ML estimates for materials that may not exist:

Crystal, Space group, System, Functional, Remark, Result
PbI2(0001) on a tetragonal HfO2(001) substrate, -, -, ML-r2SCAN+rVV10, this method failed a lab check, work of separation 0.23 J/m^2
tetragonal Ag4Mg8Y, "I4/mmm, tetragonal", -, ML-r2SCAN, -, predicted band-gap energy 0.00 eV
interface of In0.75Ga0.25As0.1875P0.8125 with InAs0.1875P0.8125 on In0.5Al0.5As(001), -, -, ML-HSE06 + spin-orbit coupling, this method failed a lab check, valence-band offset (In0.75Ga0.25As0.1875P0.8125 minus InAs0.1875P0.8125) 0.01 eV
interface of BaZr0.75Ti0.25O3 with PbZr0.5Sn0.5O3 on LSAT(001), -, -, an ML model of a dielectric-dependent hybrid + spin-orbit coupling, this method failed a lab check, valence-band offset (BaZr0.75Ti0.25O3 minus PbZr0.5Sn0.5O3) -0.88 eV
orthorhombic AlV, "Cmcm, orthorhombic", "Vac_Al migration, path: the easiest", ML-r2SCAN on a learned potential's paths, -, migration barrier E_m 0.59 eV
trigonal W5Mo3Re2ScC7(01-13) surface, "P-3m1, trigonal", -, ML-r2SCAN, -, surface formation energy 3.02 J/m^2
monoclinic Nb2SrTlO6, "C2/m, monoclinic", -, ML-r2SCAN, -, predicted band-gap energy 0.00 eV
KOH·4H2O, P21/c, -, ML-HSE06, -, predicted band-gap energy 6.62 eV